Estimates, from a fitted model

Columns: ML-estimated C_44 [GPa]; ML-estimated melting temperature [K]; ML-estimated bulk modulus B [GPa]; ML-estimated total thermal conductivity [W/m·K]
Al2 O7 Ti2: 81, 1800, 155, 4.48
Cd1 Co2 Fe2 O11 Ti2: 70, 1600, 186, 3.17
Ce₀.₅Dy₀.₅ (P6₃/mmc): 22.9, 1200, 29.9, 9.1
KCaF3: 20.5, 1400, 50, 4.44
Mo₀.₈Rh₀.₂ (Im3̄m): 90, 2100, 269, 20.9
F₂: 1.66, 78, 4.01, 2.33
KRbI2: 3.19, 860, 11.4, 1.54
HoZrMn2: 44.8, 1500, 83, 6.8
Ba1 F3 K1: 15.2, 1300, 40.1, 2.42
H1 Hf1 O4 Pb1: 40.0, 1400, 105, 1.88
Cd2Si: 33.2, 850, 63, 7.4
Ge0.7Sn0.3: 44.1, 780, 65, 7.8
DyZrNb: 24.1, 1700, 78, 12.8
Cr₀.₅Nb₂.₅: 24.8, 2200, 177, 33.1
Au1 O1: 23.5, 1000, 82, 8.0
F7 Ge1 I1 Pb3: 13.9, 770, 36.1, 0.56
Fe₂.₃V₀.₇O₄: 52, 1600, 154, 3.44
Ti1 V2: 30.9, 1700, 138, 16.1
Ga1 O4 V1: 50, 1300, 111, 3.86
Ca1 F4 Fe1: 31.1, 1300, 81, 2.30
SmCu3.86Al8.14: 65, 1300, 106, 33.1
Mg0.66Fe0.34O (Fm-3m): 103, 2200, 159, 8.6
B12 Nb1: 268, 2300, 241, 49.1
Au3 O7: 28.8, 750, 57, 10.8
Ca1 O2: 52, 1700, 109, 5.5
Br2 K1 Tl1: 5.7, 740, 15.5, 0.59
Co1 Ni1 Ti1: 86, 1400, 182, 12.8
Al₀.₅Mg₀.₅: 24.0, 880, 52, 124
Cd1 Nb18 Ta4: 32.9, 2300, 175, 21.8
Br1 F8 Gd3 S3: 17.5, 910, 46.0, 1.68
Ga1.9Ni0.1O3: 71, 2000, 197, 8.2
F8 H2 Mg1 Sr2: 24.4, 910, 54, 1.59